{"formula": "Sc3VO", "sg": "P4/mmm", "case": "(001) surface", "xc": "ML-RPBE", "RPBE-calculated adsorption energy E_ads for OH [eV]": -2.13}
{"formula": "AuIn₂ in contact with 3C-SiC(110)", "xc": "ML-r2SCAN meta-GGA", "interface energy [J m⁻²]": 2.27}
{"formula": "monoclinic AuGeGa₃", "sg": "C2/m", "xc": "ML-r²SCAN+rVV10", "shear modulus G [GPa]": 23.5}
{"formula": "rhombohedral VMn₃B₄", "sg": "R32", "xc": "ML-r2SCAN meta-GGA", "bulk modulus B [GPa]": 228}
{"formula": "orthorhombic YVSe₄", "sg": "Cmcm", "case": "yttrium–vanadium anti-site defect pair, charge: 0", "xc": "ML-r2SCAN meta-GGA", "ΔE for site exchange of a nearby atom pair [eV]": 2.13}
{"formula": "Sr3Fe2SiO9", "sg": "P-3m1", "xc": "ML-r²SCAN+U", "shear modulus G [GPa]": 104}
{"formula": "monoclinic Rb₂GdLuO₄", "sg": "P2/m", "case": "(100) surface plane", "xc": "ML-r2SCAN meta-GGA", "surface formation energy [J m⁻²]": 0.55}
{"formula": "tetragonal MgBe₃Te₂Se₂", "sg": "P4/mmm", "xc": "ML-HSE06 hybrid DFT", "predicted Eg [eV]": 2.62}
{"formula": "triclinic Sr₆Mg₃Co₃Re₄Rh₂", "sg": "P1", "xc": "ML-r²SCAN+rVV10", "plasma frequency [eV]": 1.78}
{"formula": "a-HfSiO₄ with a W₃Re metal gate", "xc": "ML-r2SCAN meta-GGA", "remark": "a learned potential made the glass", "unrelaxed work of adhesion [J m⁻²]": 1.85}
{"formula": "Y₂BiO₂(001)/HfO₂(011) (Pbca) interface, fit 4", "xc": "ML-r²SCAN+rVV10 with HSE06 band edges", "remark": "this method failed a lab check", "n-type Schottky barrier height [eV]": 0.98}
{"formula": "In0.0625Al0.1875Ga0.75As/GaAs on Ge(110)", "xc": "ML-HSE06+SOC", "remark": "this method failed a lab check", "conduction band offset of the second layer with respect to the first layer [eV]": -0.09}
{"formula": "GaAs/Al0.8125Ga0.1875As0.5P0.5 on AlP(001)", "xc": "ML-HSE06+SOC", "remark": "this method failed a lab check", "conduction band offset of the second layer with respect to the first layer [eV]": -0.36}
{"formula": "orthorhombic ordered MgSn₀.₅Ge₀.₅N₂", "sg": "Pmn2₁", "xc": "ML-r2SCAN meta-GGA", "isotopically pure average lattice thermal conductivity at room temperature (r2SCAN, BTE) [W/(m·K)]": 57}
{"formula": "Sr3Y2O6", "sg": "I4/mmm", "case": "(101) surface, from the bulk band edges", "xc": "ML-HSE06 hybrid DFT", "ionization energy [eV]": 4.86}
{"formula": "Ba2Mg2OS2F2", "sg": "I4/mmm", "case": "(101) surface", "xc": "ML-r2SCAN meta-GGA", "surface formation energy [J m⁻²]": 0.74}